Machine-learning estimates for real and hypothetical materials.

formula & space group & case & theory & remark & result \\
\hline
Ga$_{2}$BaSe$_{2}$S$_{2}$ & Cccm & - & ML-hybrid DFT (HSE06) & - & electronic permittivity 4.92 \\
CaSiAs2S6 & P21 & (001) surface & an ML model of the study of adsorption in HSE06+D4 (starting from r2SCAN's structures) & - & adsorption energy of O by HSE06+D4 1.57 eV \\
cubic CeO$_{2}$(111) on a cubic InP(111)A substrate, fit 3 & - & - & ML-r2SCAN+rVV10 & this method failed a lab check & work of separation 1.03 J/m² \\
Pt2Sn3 on 6H-SiC(0001) & - & - & ML-DFT (r2SCAN) & - & interface energy 1.33 J/m² \\
HgBaNaSb & P4/nmm & - & ML-r2SCAN+rVV10 & - & mean electron effective mass 0.239 electron masses \\
Ir$_{2}$Sc$_{6}$NpK$_{3}$S$_{12}$(0001) surface & R$\bar{3}$m & - & ML-DFT (r2SCAN) & - & surface energy 0.52 J/m² \\
WSi$_{2}$(110)–ZrS$_{3}$ monolayer interface & - & - & ML-r2SCAN+rVV10 & - & unrelaxed work of separation 1.77 J/m² \\
AuK$_{2}$As & Cmcm & - & ML-HSEsol & - & static dielectric constant 11.4 \\
crystalline Mo3BeC4 on amorphous ZrO2 with 4.5 O/nm² between them & - & - & ML-DFT (r2SCAN) & a learned potential made the glass & unrelaxed work of separation 3.37 J/m² \\
Sc(0001)–WSe$_{2}$ monolayer interface & - & - & ML-r2SCAN+rVV10 & - & unrelaxed work of separation 1.82 J/m² \\
melt-quenched amorphous Ga–Ge–Te (13 at.% Ga, 19 at.% Ge and 68 at.% Te) & - & - & ML-r2SCAN with HSE06's shift & a learned potential made the glass; this method failed a lab check & estimated Tauc gap 0.62 eV \\
V$_{12}$ZnSr$_{3}$O$_{32}$ & Cm & - & ML-r2SCAN+U & without LO-TO splitting & highest zone-center phonon frequency 1021 cm⁻¹ \\
AlAs0.375Sb0.625/Hg0.375Zn0.625S0.5Te0.5 on InP(001) & - & - & ML-HSE06+SOC & this method failed a lab check & electron barrier from the first layer into the second -0.73 eV \\
bcc Li(110) on a fluorite-type PrH$_{2}$(111) substrate & - & - & ML-r2SCAN+rVV10 & this method failed a lab check & work of separation 0.99 J/m² \\
InSe(0001) (P6$_{3}$/mmc) on a vacancy-ordered double perovskite Cs$_{2}$ZrCl$_{6}$(110) substrate & - & - & ML-r2SCAN+rVV10 & this method failed a lab check & work of separation 0.14 J/m² \\
CuY$_{4}$Se$_{3}$ & R$\bar{3}$m & - & ML-r2SCAN+rVV10 & - & shear modulus 37.6 GPa \\